## potassium pertechnetate (I4_1/a), vanadium-on-technetium substitution, at the defect's most favorable μ limit
ML-r²SCAN with HSE06 band edges results
remark: further charges may be stable
defect formation enthalpy with the Fermi energy at midgap: 2.98 eV

## MgC20N2F28 (P-1), lithium-on-magnesium substitution
an ML model of the study of a defect (r²SCAN+rVV10, against HSE06's band edges) results
remark: further charges may be stable
E_f(defect) at E_F = (E_V + E_C)/2 for the most favorable chemical potentials: -0.97 eV